Estimates for ideal, clean interfaces

Pm-3m VIr<sub>3</sub> (110) on an Im-3m Na (100) substrate was studied in ML-r2SCAN+rVV10, where its interface separation energy equals 2 J m-2. Pm-3m YZn (110) on a R-3c Fe<sub>2</sub>O<sub>3</sub> (10-11) substrate was studied in ML-r2SCAN+rVV10 (remark: this method failed a lab check: work of separation), where its interface separation energy equals 3.43 J m-2. Within ML-r2SCAN+rVV10, I4/m Zr5Te4(100) on P21/c Pt5Se4(001) is found to have an interface separation energy of 0.94 J m-2. Immm V<sub>3</sub>B<sub>4</sub> (110) on a Fm-3m HfC (100) substrate was studied in ML-r2SCAN+rVV10, where its interface separation energy equals 3.2 J m-2. Pnma Ir<sub>3</sub>Si<sub>4</sub> (100) on a Pm-3m SrTiO<sub>3</sub> (100) substrate was studied in ML-r2SCAN+rVV10 (remark: this method failed a lab check: work of separation), where its interface separation energy equals 1.87 J m-2. R-3m Pt<sub>2</sub>Te<sub>3</sub> (0001) on a P6<sub>3</sub>/mmc Ru (10-10) substrate was studied in ML-r2SCAN+rVV10, where its interface separation energy equals 2.16 J m-2. Within ML-r2SCAN+rVV10, P6<sub>3</sub>/mmc Zr<sub>3</sub>Al<sub>3</sub>C<sub>5</sub> (0001) on a Fm-3m SrF<sub>2</sub> (110) substrate (remark: this method failed a lab check: work of separation) is found to have an interface separation energy of 0.92 J m-2. P-6m2 WC (10-10) on a P6/mmm CoSn (10-10) substrate was studied in ML-r2SCAN+rVV10, where its interface separation energy equals 3.63 J m-2. Within ML-r2SCAN+rVV10, P4/mmm CoPt(001) on Fm-3m NaBr(110) (remark: this method failed a lab check: work of separation) is found to have an interface separation energy of 0.79 J m-2. Within ML-r2SCAN+rVV10, LaGaO<sub>3</sub> (010) covered by TiAl (101) (remark: this method failed a lab check: a work of adhesion's change between two substrates) is found to have a work of interfacial separation per unit area of 2.86 J m-2. Within ML-r2SCAN+rVV10, Ibam Ti<sub>6</sub>Ge<sub>5</sub> (110) on an I4/mmm In (001) substrate is found to have an interface separation energy of 2 J m-2. Within ML-r2SCAN+rVV10, Pnnm PtGe<sub>2</sub> (010) on a Cm ScAl<sub>3</sub>N<sub>4</sub> (010) [wurtzite (11-20)] substrate (remark: this method failed a lab check: work of separation) is found to have an interface separation energy of 1.7 J m-2. Fm-3m Al (100) on a P6<sub>3</sub>/mmc MnAs (10-11) substrate was studied in ML-r2SCAN+rVV10, where its interface separation energy equals 1.9 J m-2. Ir(001) on Hf-ended SrHfO3(101) (orthorhombic perovskite structure) was studied in ML-r2SCAN+rVV10 (remark: this method failed a lab check: a work of adhesion's change between two substrates), where its work of interfacial separation per unit area equals 1.93 J m-2. Within ML-r2SCAN+rVV10, W(110) on LiAlO2(100) (γ-LiAlO2 structure) (remark: this method failed a lab check: a work of adhesion's change between two substrates) is found to have a work of interfacial separation per unit area of 1.15 J m-2. Within ML-r2SCAN+rVV10, Cmmm Nb<sub>5</sub>B<sub>6</sub> (010) on a Pm-3m CsBr (110) substrate (remark: this method failed a lab check: work of separation) is found to have an interface separation energy of 0.56 J m-2. Within ML-r2SCAN+rVV10, I-42d CdSnAs2(110) on Pna21 ZnCl2(010) is found to have an interface separation energy of 0.57 J m-2. Pnma Co<sub>2</sub>Si (001) on a P6/mmm LaGa<sub>2</sub> (0001) substrate was studied in ML-r2SCAN+rVV10, where its interface separation energy equals 3.23 J m-2. Within ML-r2SCAN+rVV10, Mo-terminated Mo<sub>3</sub>Si (110) covered by Au (001) (remark: this method has passed no lab check, and failed one on pairs that react) is found to have a work of interfacial separation per unit area of 3.47 J m-2. Within ML-r2SCAN+rVV10, Fm-3m CoSi<sub>2</sub> (110) on a Pm-3m CoAl (110) substrate is found to have an interface separation energy of 3.77 J m-2. F-43m GaAs (111)A on a P-3m1 MgO<sub>2</sub>H<sub>2</sub> (0001) substrate was studied in ML-r2SCAN+rVV10, where its interface separation energy equals 0.38 J m-2. Pm-3m TiRu (111) on a F-43m SiC (110) substrate was studied in ML-r2SCAN+rVV10 (remark: this method failed a lab check: work of separation), where its interface separation energy equals 3.91 J m-2. Pnma TiB (001) on a R3c BaB<sub>2</sub>O<sub>4</sub> (11-20) substrate was studied in ML-r2SCAN+rVV10 (remark: this method failed a lab check: work of separation), where its interface separation energy equals 1.59 J m-2. P4/mbm V3B2(100) on P4/nmm PbClF(001) was studied in ML-r2SCAN+rVV10 (remark: this method failed a lab check: work of separation), where its interface separation energy equals 1.57 J m-2.